At the ML-HSE level, AgGeO6Te [C2/c] shows an estimated electronic band gap of 1.99 eV.
At the ML-HSE level, AlAuCu [I4mm] shows an estimated electronic band gap of 0.00 eV.
At the ML-G0W0 with spin-orbit coupling level, BaZnAlTaO6 [F-43m] shows an estimated electronic band gap of 5.54 eV.
At the ML-HSE level, B2H8P3S2 [P21/c] shows an estimated electronic band gap of 4.71 eV.